Surrogate-model predictions (not calculations):

[an ML model of a dielectric-dependent hybrid + spin-orbit coupling] KTaO3/BaxSr1−xTiO3 (x = 0.5) interface, coherently strained to (001)-oriented PbTiO3 (remark: this method failed a lab check): CBO (Ba0.5Sr0.5TiO3 − KTaO3) = -0.1 eV